# Neural-network predictions

When the junction between GaAs and AlAs0.25Sb0.75, coherently strained to (001)-oriented InP is calculated with ML-HSE06+SOC (remark: this method failed a lab check), the electron barrier from GaAs into AlAs0.25Sb0.75 is 0.63 eV.

When Ta2VSb (Ama2, no. 40) is calculated with ML-DFT-r2SCAN, the K0 is 196 GPa.